Machine-learning estimates, not calculations

I4/mmm TiAl3(112) on Pnma Pt2Ge3(100) | ML-r2SCAN+rVV10 | work of separation (WoS) 2.89 J/m^2
P2_1/m zirconium triselenide (001) on top of P-31m strontium metaantimonate (11-20) | ML-r2SCAN+rVV10 | work of separation (WoS) 0.3 J/m^2
I4/mcm dinickel boride (110) on top of C2/c strontium metasilicate (10-1) | ML-r2SCAN+rVV10 (remark: this method failed a lab check: work of separation) | work of separation (WoS) 0.97 J/m^2
Fm-3m rubidium chloride (100) on top of P-3m1 tin disulfide (0001) | ML-r2SCAN+rVV10 | work of separation (WoS) 0.22 J/m^2